Rough figures, taken from calculations and perturbed at random.

For the transition level above valence band (-2/-4) for Mg on Hf's site next to Sr on Hf's site in HfZrO4 (Pc, an ordered alloy) (remark: the host may rearrange around Mg_Hf–Sr_Hf(-2)), the approximate r2SCAN value is about 1.27 eV.
Density functional theory with approximate PBE0 puts the transition level above valence band (-2/-3) for Y on Al's site next to Zr on Al's site in alpha-Al2O3 (R-3c) (remark: some electrons of Y_Al–Zr_Al(-2) may be the host's own; some electrons of Y_Al–Zr_Al(-3) may be the host's own) at about 8.09 eV.
Modelling a La_Zr center in ZrSiO4 (I41/amd, #141) with approximate HSE06, one finds that the transition level above valence band (+1/0) is about 0.18 eV.
Q: What is the approximate r2SCAN transition level above valence band (-1/-2) for the C_i–Zn_Si center in Si (remark: Zn_Si–C_i can rearrange into a lower defect)? A: about 1.1 eV.
For the transition level above valence band (-1/-2) for the V_C–Ti_Si center in 4H-SiC, the approximate r2SCAN value is about 1.78 eV.
Here the transition level above valence band (0/-1) for B on C's site next to Sc on Si's site in 4H-SiC (P63mc) (remark: B_C–Sc_Si can rearrange into a lower defect) is given by approximate HSE06 as about 1.16 eV.
Approximate r2SCAN transition level above valence band (+4/+3) for a N_O center in rhombohedral AlLaO3: about 0.38 eV.
The value we adopt for the approximate PBE0 transition level above valence band (+2/0) of the S_N–O_N center in AlN is 5.04 eV.
With exchange and correlation described by approximate PBE0, the transition level above valence band (+2/+1) for N on O's site next to Sn on Ga's site in β-Ga2O3 (C2/m) is about 1.64 eV.
Next is the V_Mo–V_Mo center in 2H-MoS2 (P63/mmc, #194) (remark: v_Mo–v_Mo(-3) may not be converged; v_Mo–v_Mo can rearrange into a lower defect), where approximate HSE06 puts the transition level above valence band (-2/-3) at 1.71 eV.
